Estimates for ideal, clean interfaces

With ML-r2SCAN+rVV10, we obtain for NbSb2(20-1) on a NaCl(100) substrate (remark: this method failed a lab check: work of separation) an interfacial work of separation of 0.23 J/m^2.
With ML-r2SCAN+rVV10, we obtain for NbGa3(101) on a SrV2O6(100) substrate (remark: this method failed a lab check: work of separation) an interfacial work of separation of 0.87 J/m^2.
Calculations on Ti8C5(01-12) on a MgB2(10-11) substrate with ML-r2SCAN+rVV10 yield an interfacial work of separation of 3.03 J/m^2.
With ML-r2SCAN+rVV10, we obtain for TiAl(110) on a V3B4(112) substrate an interfacial work of separation of 3.84 J/m^2.
Calculations on P63/mmc Ti(10-11) on Pm-3m HoHg(111) with ML-r2SCAN+rVV10 yield an interfacial work of separation of 2.92 J/m^2.
With ML-r2SCAN+rVV10, we obtain for GaP(110) on a ZnTe(110) substrate an interfacial work of separation of 0.22 J/m^2.
With ML-r2SCAN+rVV10, we obtain for Pd(111) on a K2PtS2(001) substrate (remark: this method failed a lab check: work of separation) an interfacial work of separation of 0.58 J/m^2.
Calculations on BaZrO3(100) on a KLaS2(10-14) substrate with ML-r2SCAN+rVV10 yield an interfacial work of separation of 1.65 J/m^2.
With ML-r2SCAN+rVV10, we obtain for TiW(111) [bcc (111)] on a Ni3B(010) substrate an interfacial work of separation of 5.61 J/m^2.
Calculations on Cs(100) on a NiSb(10-11) substrate with ML-r2SCAN+rVV10 yield an interfacial work of separation of 1.04 J/m^2.
Calculations on P63/mmc Ta2GaC(0001) on Pm-3m TiRe(100) with ML-r2SCAN+rVV10 yield an interfacial work of separation of 5.86 J/m^2.
With ML-r2SCAN+rVV10, we obtain for CoAl(110) on a HfS3(001) substrate (remark: this method failed a lab check: work of separation) an interfacial work of separation of 1.23 J/m^2.
Calculations on OsSb2(110) on a BaHCl(001) substrate with ML-r2SCAN+rVV10 yield an interfacial work of separation of 0.33 J/m^2.
With ML-r2SCAN+rVV10, we obtain for I4/mmm In(101) on P63/mmc CaIn2P2(0001) (remark: this method failed a lab check: work of separation) an interfacial work of separation of 1.43 J/m^2.
Calculations on NbPd3(112) on a PtF4(100) substrate with ML-r2SCAN+rVV10 (remark: this method failed a lab check: work of separation) yield an interfacial work of separation of 2.78 J/m^2.
With ML-r2SCAN+rVV10, we obtain for MnBi(10-10) on a La2Zr2O7(110) substrate (remark: this method failed a lab check: work of separation) an interfacial work of separation of 0.52 J/m^2.